Every entry in this file is a machine-learned estimate of what the listed functional would return, not a calculated or measured result. Some random noise has been added.

Modelling vanadium at an interstitial site at the Pt (fcc)/Si(110) interface (remark: an idealized interface) with ML-estimated r2SCAN, one finds that the segregation energy is -1.59 eV.
If ML-estimated r2SCAN+rVV10 is used for the Co(0001)/ζ-Fe2N-type Mo2C(101) interface with 0.39 ML of C (remark: this method has passed no lab check, and failed one on pairs that react), the resulting work of separation (relaxed, with the impurity staying on whichever surface gives the lower energy) is 3.8 J/m².
Entry for the first-neighbour pair formed by the Fe adatom and an adsorbed Ti atom in monolayer MoSe2: ML-estimated HSE06 binding energy (energy released when two neutral defects form a neutral pair) = about 3.1 eV.
For reference, the ML-estimated HSE06 neutral-interstitial binding energy for the Al4V cluster in Ge (Fd-3m) after capturing one Al atom in an interstitial position is 2.3 eV.
For a system consisting of Ir(001)/anti-CdI2-type Nb2C(01-11) with H at an areal density of 12.4 nm^-2 between film and substrate (remark: this method has passed no lab check, and failed one on pairs that react), the ML-estimated r2SCAN+rVV10 work of separation after relaxation is about 3.2 J/m2.
What does ML-estimated r2SCAN give for the relaxed separation work of an overlayer of Co(0001) on Mo2C(101) (ζ-Fe2N structure) with an amount of Al equivalent to 0.56 ML at the buried interface (remark: not checked against measurements)? about 3.2 J/m².
The pair dissociation energy (energy needed to split the neutral pair into isolated neutral defects) obtained with ML-estimated HSE06 for Cu at an interstitial site directly beside a single Sb atom replacing O in SiO2 (P3221) is 4.0 eV.
The ML-estimated r2SCAN functional places the interfacial work of separation for Ni2Si(210) (Co2Si structure) covered first with O at a coverage of 2/3 ML and then with Cu(111) (remark: not checked against measurements) at 0.95 J/m2.
Density functional theory with ML-estimated r2SCAN puts the minimum segregation energy (interface minus semiconductor interior, at the most favourable site) for a single vanadium interstitial at the interface of Mo (bcc) on Si(110) (remark: an idealized interface) at -2.7 eV.
Using ML-estimated r2SCAN, we find that the bulk-to-interface segregation energy for VGe2 on Si(110) with one Mn atom in an interstitial position at the interface (remark: an idealized interface) is -2.3 eV.
Next is the Cl interstitial at the interface of amorphous Tb2O3 on Si(001) (remark: an idealized interface; a learned potential made the glass), where ML-estimated r2SCAN puts the segregation energy per dopant atom at -7.6 eV.
The entry for the Fe interstitial bound to a vacancy decorated with two As on adjacent substitutional sites in silicon records the ML-estimated HSE06 attachment energy (one extra neutral interstitial joining a neutral cluster, positive if bound) as 2.8 eV.
Q: What is the ML-estimated r2SCAN segregation energy (dopant energy at the best interface site minus that inside the semiconductor) for the ZrMo2 (relaxed from COD 1522745)/Si(110) interface with the Sb_Si substitutional defect (remark: an idealized interface)? A: -1.52 eV.
[ML-estimated HSE06] The pairing energy (isolated neutral defects minus neutral pair, positive if bound) for one B atom in an interstitial position in the first coordination shell of the Al-on-Si substitution in SiGe is 1.8 eV.
The ML-estimated r2SCAN+rVV10 value of the relaxed film-substrate work of separation for an interface holding 11.0 atoms/nm² of B between Cd(0001) and B-ended AlB2(0001) (aluminium diboride structure) (remark: this method has passed no lab check, and failed one on pairs that react) is 0.8 J/m2.
For the interfacial segregation energy (energy at the preferred interface site, taking the semiconductor interior as zero) of the H interstitial where HfW2 meets Ge(001) (remark: an idealized interface), ML-estimated r2SCAN yields -1.3 eV.
When the LaSi2/SiGe(110) interface with Zn on the Si sublattice (remark: an idealized interface) is treated with ML-estimated r2SCAN, the best-site segregation energy (interface minus semiconductor interior) is -1.0 eV.
